Approximate values from a learned model for materials that may not exist

* Y3CuGeS7 (P63): ML-r2SCAN average linear thermal expansion coefficient at 300 K 11.3 ×10⁻⁶ K⁻¹
* actinium oxychloride (P4/nmm), (001) slab, from the bulk band edges: ML-HSE06 ionisation energy 7.74 eV
* AgMg(110) on V2C(110) (ζ-Fe2N structure): ML-r2SCAN+rVV10 (remark: this method failed a lab check) separation work 2.63 J m⁻²
* a-Ge32Sb27Te16Se25 (at.%): ML-r2SCAN (remark: a learned potential made the glass) static dielectric constant 30.4
* Pb4ZnBeGe4O14 (P-4): ML-r2SCAN bulk modulus K 60 GPa
* Ca2Be2Al5CuSe12 (P2_1/c): ML-r2SCAN estimated energy gap 2.59 eV
* Au2Ga on ZnO(0001): ML-r2SCAN γ_int 0.48 J m⁻²
* CuPd(110) in contact with MgO(110): ML-r2SCAN+rVV10 with HSE06 band edges n-type barrier height 3.47 eV
* cesium strontium cerium oxide Cs2SrCeO4 (P2/m): ML-r2SCAN estimated energy gap 2.19 eV
* LaY2N3 (C2/m), at 300 K: ML-r2SCAN isotopically pure κ_ph 5.3 W/(m K)
* Sr2Mo3Cr intermetallic (R-3m): ML-r2SCAN formation energy per atom 0.26 eV atom⁻¹
* bismuth ruthenium oxide BiRuO3 (Fd-3m): ML-r2SCAN estimated energy gap 0.00 eV
* yttrium chromium selenide Y4CrSe2 (Cmcm): ML-r2SCAN+rVV10 formation energy per atom -1.13 eV atom⁻¹
* In0.3125Ga0.6875As/In0.125Al0.875As interface (substrate: Al0.75Ga0.25As(001)): ML-HSE06 with spin–orbit coupling (remark: this method failed a lab check) valence band lineup (In0.3125Ga0.6875As measured from In0.125Al0.875As) 0.56 eV
* Mo(100) deposited on LaSeF(10-10): ML-r2SCAN+rVV10 (remark: this method failed a lab check) ideal work of separation (W_sep) 1.18 J m⁻²
* a-Ga24As46Sb17Te13 (at.%): ML-r2SCAN+D3 (remark: a learned potential made the glass) estimated E_g excluding tail states 1.29 eV